Values estimated by a neural network for known or invented materials (not first-principles results):

| Compound | Theory | Remark | Elastic modulus [GPa] |
|---|---|---|---|
| amorphous Sn24Te68Se8 | ML-r²SCAN+rVV10 | a learned potential made the glass | 22 |
| amorphous Ta0.96Mg0.04O2.026N0.276 | ML-r²SCAN+rVV10 | a learned potential made the glass | 107 |
| amorphous Fe52B28Nb15Ge5 | ML-r2SCAN | a learned potential made the glass; the modulus is about 15% above a fully relaxed glass's | 184 |
| amorphous Al0.65W0.35O0.641N0.923 | ML-r²SCAN+rVV10 | a learned potential made the glass | 161 |